Pt2AuS4 in P2/m, Bi on S's site, in the growth that favours it most | ML-r²SCAN with HSE06 band edges (remark: further charges may be stable) | formation energy with the Fermi level at midgap 1.89 eV